Estimated by a model fitted to DFT

- Pm$\bar{3}$m NbRh$_{3}$(100)/Pnma Sr$_{2}$Sn(001) stack: ML-predicted r²SCAN+rVV10 (remark: this method failed a lab check: work of separation) W$_{sep}$ 2.5 J/m^2
- P4/mcc TaTe$_{4}$(110)/Fm$\bar{3}$m KF(100) stack: ML-predicted r²SCAN+rVV10 (remark: this method failed a lab check: work of separation) W$_{sep}$ 0.2 J/m^2